| Formula | Symmetry | Theory | Smallest principal plasma frequency [eV] |
|---|---|---|---|
| triclinic CoAl2Sn8 | P-1, No. 2 | ML-DFT-r2SCAN | 3.3 |
| hexagonal Ti25Sb4Pd2 | P-6m2, No. 187 | ML-DFT-r2SCAN | 1.3 |
| orthorhombic BaSn2 | Immm, No. 71 | ML-DFT-r2SCAN | 2.0 |
| hexagonal CaMn3Si2 | P6_3/mmc, No. 194 | ML-DFT-r2SCAN | 2.6 |
| orthorhombic MnAu4Zn | Cmmm, No. 65 | ML-DFT-r2SCAN | 6.1 |
| orthorhombic Zr2Co2Al | Immm, No. 71 | ML-DFT-r2SCAN | 2.7 |
| orthorhombic Ti2PtAl | Amm2, No. 38 | ML-DFT-r2SCAN | 2.3 |
| Sr2Sn2In | Fdd2 | ML-DFT-r2SCAN | 1.7 |
| LaY12In3 | P4/mmm | ML-DFT-r2SCAN | 1.5 |
| CoNiPdPt | Cmme | ML-DFT-r2SCAN | 5.3 |
| orthorhombic Rh3Au2Ge8 | Cmmm, No. 65 | ML-DFT-r2SCAN | 3.2 |
| orthorhombic CoPtGe2 | Pmc2_1, No. 26 | ML-DFT-r2SCAN | 2.2 |
| orthorhombic YCu5Pd7 | Imm2, No. 44 | ML-DFT-r2SCAN | 3.7 |
| Sr3ZnTe3IrPd24 | Pmn21 | ML-r2SCAN+rVV10 | 1.6 |
| hexagonal Y3Mg | P6_3/mmc, No. 194 | ML-DFT-r2SCAN | 1.9 |
| orthorhombic Ta3V4Pd | Pmmm, No. 47 | ML-DFT-r2SCAN | 3.2 |
| La2Mg4B2Rh5Au12 | Pmmn | ML-DFT-r2SCAN | 2.6 |
| tetragonal Zr4RuGa | P4/mcc, No. 124 | ML-DFT-r2SCAN | 2.5 |
| tetragonal LaCoGe3 | P4/mmm, No. 123 | ML-DFT-r2SCAN | 2.9 |
| LaIrSn5 | P4/mmm | ML-DFT-r2SCAN | 3.8 |
| rhombohedral Ba6RhPd2Sc | R3, No. 146 | ML-DFT-r2SCAN | 1.5 |
| Y2AlTe4 | P-42m | ML-r2SCAN+rVV10 | 1.8 |
| tetragonal Ni2Zn5Pt | I4/mmm, No. 139 | ML-DFT-r2SCAN | 5.7 |
| tetragonal ScMnAu4 | P4/mmm, No. 123 | ML-DFT-r2SCAN | 4.3 |